Approximate values: calculated results with some random noise added.

In approximate r2SCAN meta-GGA, the activation energy of diffusion associated with Sn migration by the vacancy mechanism in W (Im-3m, bcc, on W's site, paired with a vacancy of W) is about 4.9 eV.
Result for a carbon divacancy (VC–VC) in 4H-silicon carbide, approximate HSE06 hybrid DFT level, binding energy (positive if they attract) (between neutral defects): 1.26 eV.
The approximate HSE06 hybrid DFT result for the binding energy (positive if they attract) (B_Ga(0) + O_As(+1) → B_Ga–O_As(+1)) of the B–O complex (BGa–OAs) in gallium(III) arsenide (GaAs) is -0.13 eV.
With the approximate HSE06 hybrid DFT functional, the transition level below conduction band (+2/+1) for the N–N complex (NO–NO) in m-hafnia works out to 3.20 eV.
If you need the transition level above valence band (+2/0) for the F–H complex (F_O–H_i) in cubic scandia, approximate r2SCAN meta-GGA gives about 2.93 eV.
This section concerns vacancy-assisted diffusion of substitutional Ge on Au sites in gold (Au), whose vacancy formation energy in approximate r2SCAN meta-GGA is 0.28 eV.
Density functional theory with approximate r2SCAN+rVV10 with HSE06 band edges puts the hole barrier from the lower sheet into the upper for LaOBr on BiTeCl (remark: this method failed a lab check: barrier for holes) at 0.34 eV.
Within approximate r2SCAN meta-GGA, the migration barrier (within the (0 0 1) plane) for Pt migration by the interstitial mechanism in AlN (P63mc, wurtzite, charge 0) comes to about 1.3 eV.
We report the approximate r2SCAN meta-GGA upper bound on the migration barrier (in all three dimensions) for Ni migration by the interstitial mechanism in BeO (P63mc, wurtzite, charge +2, unpaired electrons: 2) as about 1.6 eV.
Going by approximate HSE06 hybrid DFT, the metastable transition level below conduction band (0/-1) for the N–Si complex (NO–SiAl) in alpha-aluminum oxide should be about 0.10 eV.
The segregation energy (from the interior of Al0.5Ga0.5As) for the Fe-on-Al or Fe-on-Ga substitutional defect at the interface of Al0.5Ga0.5As on (001) GaAs (at a coverage of 1.56 × 10¹⁴ atoms cm⁻²), according to approximate HSE06 hybrid DFT, is about 0.04 eV.
Density functional theory with approximate r2SCAN+rVV10 with HSE06 band edges puts the hole barrier from the lower sheet into the upper for monolayer LaOI stacked on monolayer HfNCl (remark: this method failed a lab check: barrier for holes) at about -1.09 eV.
Checked the approximate r2SCAN meta-GGA transition level above valence band (+3/+2) for the N–Si complex (NO–SiGa) in monoclinic IGZO (InGaZnO4) (P2/m, ordered mixed crystal) and got 0.15 eV.
In the case of the Ge/Si(110) heterostructure with an interfacial Ge or Si atom replaced by Tl (at a coverage of 1.59 × 10¹⁴ atoms cm⁻²), the energy relative to the main interface site (in place of Ge, in the first atomic layer of Ge) from approximate r2SCAN meta-GGA is about 0.08 eV.
Property: conduction band offset (Ge less Si); system: the Ge-on-Si(001) heterointerface; approximate r2SCAN meta-GGA value: 0.43 eV.
